Machine-learning estimates for materials that may not exist (not calculations):

compound & space group & functional & remark & result \\
\hline
Cd(0001) coating on CaSnO₃(001) (orthorhombic perovskite type) & - & ML-r²SCAN+rVV10 with HSE06 band edges & - & φBn 0.65 eV \\
Sr4BiI5 & C2/m & ML-r²SCAN and r²SCAN+rVV10 & - & optical dielectric constant 4.33 \\
Pm-3m NbRh3(110) on Ima2 Sr2In2O5(100) & - & ML-r²SCAN+rVV10 with HSE06 band edges & this method failed a lab check & φBn 0.64 eV \\
Cs1 F6 Rb1 Sn1 & Pbcm & ML-r2SCAN & - & effective mass of holes 19.5 m_0 \\